crystal	space group	functional	predicted band gap E_g [eV]
triclinic Sr2As6O11	No. 1	ML-DFT-HSE06	4.36
triclinic K2ZnV5O14·5H2O	No. 2	ML-DFT-HSE06	3.20
rhombohedral Mg3ScN3	No. 148	ML-DFT-HSE06	3.06
AgAlCl4	Cmmm	ML-DD-RSH-CAM with spin-orbit coupling	5.98
C16H14Cl2O3	P-1	ML-DFT-HSE06	3.88
orthorhombic ScTeS	No. 63	ML-DFT-HSE06	0.00
triclinic C12H22Cl2O2S2	No. 2	ML-DFT-HSE06	5.40
NiGeO3	R-3	ML-DD-RSH-CAM with spin-orbit coupling	6.02
orthorhombic BiSc3Te6	No. 26	ML-DFT-HSE06	1.02
tetragonal Li2BaThF8	No. 82	ML-DFT-HSE06	9.43
tetragonal RbGa(NH2)4	No. 85	ML-DFT-HSE06	4.66
TeS2	Ima2	ML-DFT-HSE06	1.86
LiY2HO3	P4mm	ML-DFT-HSE06	4.11
tetragonal Y2CuNiMn2F14	No. 99	ML-DFT-HSE06	2.96
monoclinic LiCo2F6	No. 5	ML-DFT-HSE06	2.06
tetragonal Ni2MnTeO6	No. 87	ML-DFT-HSE06	2.48
tetragonal Na3NbSe4	No. 114	ML-DFT-HSE06	2.38
triclinic Si2Ni6Mo2WO18	No. 2	ML-DFT-HSE06	1.78
Nb3BBrCl6	P3m1	ML-G0W0 with spin-orbit coupling	1.59
orthorhombic Cs4V2O3S4	No. 62	ML-DFT-HSE06	2.84
monoclinic LiSe	No. 12	ML-DFT-HSE06	1.43
rhombohedral Mg16MnSn15O48	No. 146	ML-DFT-HSE06	4.11
ZrIrF6	R-3m	ML-DFT-HSE06	3.11
monoclinic ZnGaGeN3	No. 14	ML-DFT-HSE06	2.97
monoclinic SrIn2Cl4	No. 12	ML-DFT-HSE06	3.52
Sc2HfPt3	Immm	ML-DFT-HSE06	0.00
triclinic MnCrZr4O12	No. 1	ML-DFT-HSE06	2.04
Al3SiCN3	Cmc21	ML-DFT-HSE06	4.77
rhombohedral ZnAl4SN4	No. 160	ML-HSE06+D3	3.99
Sc2La2Si11C11O6	P3m1	ML-DD-r2SCANH	2.28
rhombohedral Li3CaVN3	No. 148	an ML model of an optimally tuned hybrid with spin-orbit coupling	2.74
tetragonal Fe4Se5	No. 85	ML-DFT-HSE06	1.55